A fitted model's guesses for real and hypothetical materials:

formula	space group	functional	result
tetragonal Rb₃Pa₂Fe₁₂O₂₈	I4/mmm	ML-r2SCAN+U	unscreened plasma frequency 1.43 eV
Ti2SbC	R-3m	an ML model of the bands' velocities (r2SCAN, with PBEsol's spin-orbit correction)	Drude plasma frequency calculated with r2SCAN 4.93 eV
orthorhombic CrFeRh	Imm2	ML-r²SCAN	unscreened plasma frequency 3.43 eV
tetragonal SrY₄Zn₅	P4/mmm	ML-r²SCAN	unscreened plasma frequency 3.56 eV
ScMn9Zn25Pt	Imm2	ML-r²SCAN	unscreened plasma frequency 2.59 eV
HgRh4Sb5	P4/mmm	ML-r²SCAN	unscreened plasma frequency 4.13 eV
Fe4Co	Fmmm	ML-r²SCAN	unscreened plasma frequency 6.40 eV
Mn2Ru4InSn	R-3m	ML-r²SCAN	unscreened plasma frequency 3.12 eV
tetragonal Rh₂TiSn	P4/mmm	ML-r²SCAN	unscreened plasma frequency 3.79 eV
tetragonal ordered Ba₀.₇₅Ca₀.₂₅Sn₃	P4/mmm	ML-r²SCAN	unscreened plasma frequency 4.22 eV
trigonal La₂Sn₃IrAu₂S₆	P3̄1m	ML-r2SCAN+rVV10	unscreened plasma frequency 2.25 eV
orthorhombic Ta₂W₂B	Cmcm	ML-r²SCAN	unscreened plasma frequency 4.55 eV
Sc2Pd3Ni	P-3m1	ML-r²SCAN	unscreened plasma frequency 3.64 eV
hexagonal GaNi₆Si₆	P6/mmm	ML-r²SCAN	unscreened plasma frequency 4.13 eV
orthorhombic TiAl₃	Imm2	ML-r²SCAN	unscreened plasma frequency 4.01 eV
trigonal Cu₅Sn₂S₇	P3̄m1	ML-r²SCAN	Drude plasma frequency calculated with r2SCAN 2.10 eV
orthorhombic YScIn₂	Cmcm	ML-r²SCAN	unscreened plasma frequency 2.89 eV
rhombohedral Y₈BSe₃Sb₄	R3̄m	ML-r²SCAN	unscreened plasma frequency 2.96 eV
hexagonal LaHf₂Sc₂SbAs₂	P6₃mc	ML-r²SCAN	unscreened plasma frequency 2.48 eV
monoclinic Cu₂Au₈Si	C2/m	ML-r²SCAN	unscreened plasma frequency 6.01 eV
orthorhombic La₂Ir₂Zn	Immm	ML-r²SCAN	unscreened plasma frequency 3.84 eV
monoclinic Sn₈Ru₃Pt₃Rh₂	P2/m	ML-r²SCAN	unscreened plasma frequency 3.94 eV
cubic TbAlPt₆	Fm3̄m	ML-r²SCAN	Drude plasma frequency calculated with r2SCAN 4.49 eV
BiPdPtAu	R3m	ML-r²SCAN	unscreened plasma frequency 5.41 eV